AgBiS₂ (Pnma), (121) surface plane, from the bulk band edges | ML-r2SCAN+rVV10 | ionization energy 5.63 eV
InGaAs (In fraction 0.4375)/SiGe (Ge fraction 0.15625) heterojunction, coherently strained to (110)-oriented Ge | ML-HSE06+SOC (remark: this method failed a lab check) | band offset VBM(In₀.₄₃₇₅Ga₀.₅₆₂₅As) − VBM(Si₀.₈₄₃₇₅Ge₀.₁₅₆₂₅) 0.20 eV
Rh₆Pd₂IrY₉ (P3̄m1) | ML-DFT-r2SCAN | estimated E_gap 0.00 eV
bilayer K2WSe4 | ML-r2SCAN+rVV10 (remark: this method failed a lab check) | W_sep 0.251 J/m2